Machine-learning estimates, not calculations

surrogate r²SCAN+rVV10 gives HfIr3(111) (Pm-3m)/yttrium scandate (110) (Pnma) (remark: this method failed a lab check: work of separation) an ideal work of separation of 2.11 J m⁻².
surrogate r²SCAN+rVV10 predicts that Pm-3m CoAl(111) on Fm-3m Cs2TeBr6(111) (remark: this method failed a lab check: work of separation) has an ideal work of separation of 0.92 J m⁻².